Machine-learning estimates, not calculations

Mn at an interstitial site and Nb on the Hf sublattice on neighbouring sites in monoclinic HfO2 was studied in ML-predicted HSE06 (remark: shallow levels aren't counted), where its (+4/+3) level measured from the valence band maximum equals 1.88 eV.
Within ML-HSE06, F replacing a Si atom beside F on the C site in 4H-SiC is found to have a binding energy when E_F lies at mid-gap of 3.38 eV.